- junction between ZnS0.75Se0.25 and Ga0.0625Al0.9375As0.9375P0.0625, pseudomorphic on GaP(110): ML-HSE06+SOC (remark: this method failed a lab check) E_c(Ga0.0625Al0.9375As0.9375P0.0625) - E_c(ZnS0.75Se0.25) -0.38 eV
- AgPtScY(101) (space group P4mm): ML-DFT-r2SCAN E_surf 1.26 J m⁻²